Predictions of a model fitted to DFT for known or invented materials

| compound | symmetry | case | method | surface energy σ [J m⁻²] |
|---|---|---|---|---|
| Nb2HfN5(110) | C2/m | - | ML-r²SCAN | 1.00 |
| NbTc2Si2(001) | I4/mmm | - | ML-r²SCAN | 2.10 |
| TiAgB3 | Cmcm | (151) surface | ML-r²SCAN | 1.79 |
| LaHf6N9(0001) | R-3 | - | ML-r²SCAN | 1.09 |
| NMo2Cl5I | Pmmn | (010) surface | ML-r2SCAN+rVV10 | 0.12 |
| GdIn2 | Fd-3m | (110) surface | ML-r²SCAN | 0.94 |
| ErGaLa2O6(01-1) | P1 | - | ML-r²SCAN | 1.16 |
| BaIrAs2(100) | C2/m | - | ML-GGA-PBEsol | 0.64 |